formula & functional & result \\
\hline
ZrS$_3$(001) (P2$_1$/m) on WSe$_2$(0001) (P6$_3$/mmc) & ML-r2SCAN+rVV10 with HSE06 band edges & VBO (film − the substrate) -1.6 eV \\
YNi$_3$ deposited on InAlAs$_2$(110) & ML-r²SCAN & interface energy E$_{int}$ -0.1 J/m² \\